Properties predicted by machine learning for materials that may not exist (not first-principles results).

Task: estimate the ML-r²SCAN+U result for monoclinic Sc2MnCrO6 in #14.
Answer: highest phonon frequency 729 cm-1

Task: estimate the ML-r²SCAN+rVV10 result for Rb2HfCl6 in P1.
Answer: highest phonon frequency 339 cm-1

Q: What does ML-r²SCAN+U give for tetragonal Fe2MoO6 in #109?
A: The highest phonon frequency is 887 cm-1.

Q: What does ML-r2SCAN meta-GGA give for Ba3Bi(BO3)3 in R-3?
A: The highest phonon frequency is 1331 cm-1.